Machine-learning estimates for real and hypothetical materials (not simulated directly).

Sr13La2 [P-1], neutral Sr-site vacancy, Sr-rich by ML-r2SCAN -> formation enthalpy 0.81 eV
InYTeO6 [P6322], neutral O-site vacancy, O-rich by ML-r2SCAN -> formation enthalpy 3.19 eV
Hg4MgS5 [R3m], neutral S-site vacancy, S-rich by ML-r2SCAN+rVV10 -> formation enthalpy 1.18 eV
TiZr3N2 [P21/m], neutral N-site vacancy, N-rich by ML-r2SCAN -> formation enthalpy 4.23 eV
MgGaON [Pca21], neutral N vacancy, N-rich by ML-r2SCAN -> formation enthalpy 4.24 eV
titanium digermanide (TiGe2) [P6222], neutral Ge-site vacancy, Ge-rich by ML-r2SCAN -> formation enthalpy 1.57 eV
ZnV5O10 [P-1], neutral O vacancy, O-rich by ML-r2SCAN -> formation enthalpy 4.35 eV
HfSi23O48 [C2/m], neutral Si vacancy, Si-rich by ML-r2SCAN -> formation enthalpy 13.55 eV
niobium iron antimonide (NbFeSb) [Pnma], neutral Fe-site vacancy, Fe-rich by ML-r2SCAN -> formation enthalpy -0.12 eV
La2CuMnO6 [R-3], neutral Cu vacancy, Cu-rich by ML-r2SCAN+U -> formation enthalpy 2.31 eV
Ca2Zn6Nb3 [P-62m], neutral Ca vacancy, Ca-rich by ML-r2SCAN -> formation enthalpy 2.65 eV
NiCaAs2 [Cmcm], neutral Ca-site vacancy, Ca-rich by ML-r2SCAN -> formation enthalpy 3.55 eV
beryllium nitride (Be3N2) [P213], neutral Be-site vacancy, Be-rich by ML-r2SCAN -> formation enthalpy 4.14 eV
KMo2P3O12 [Pbcn], neutral O-site vacancy, O-rich by ML-r2SCAN+U -> formation enthalpy 4.36 eV
ZnLi2Rb4P2O9 [Cmc21], neutral O-site vacancy, O-rich by ML-r2SCAN -> formation enthalpy 4.83 eV
NaVO3 [Pnma], neutral V vacancy, V-rich by ML-r2SCAN+U -> formation enthalpy 11.11 eV
Ta2Gd2SrO9 [Cmc21], neutral Ta-site vacancy, Ta-rich by ML-r2SCAN -> formation enthalpy 15.71 eV
Ta3Re2Au2 [I4/mmm], neutral Au vacancy, Au-rich by ML-r2SCAN -> formation enthalpy 1.38 eV
C13H17NO4S [P21], neutral O-site vacancy, O-rich by ML-r2SCAN -> formation enthalpy 2.05 eV
Ni3P2 [Cmcm], neutral P vacancy, P-rich by ML-r2SCAN -> formation enthalpy 1.35 eV
Y9Al3N2 [P-3m1], neutral Al vacancy, Al-rich by ML-r2SCAN -> formation enthalpy 3.04 eV
C5H10N10O2 [P-1], neutral O-site vacancy, O-rich by ML-r2SCAN+rVV10 -> formation enthalpy 1.96 eV
Co4Zr2P3 [P-62m], neutral P-site vacancy, P-rich by ML-r2SCAN -> formation enthalpy 3.41 eV
Al3AsSe3 [P21/m], neutral Se-site vacancy, Se-rich by ML-r2SCAN -> formation enthalpy 2.60 eV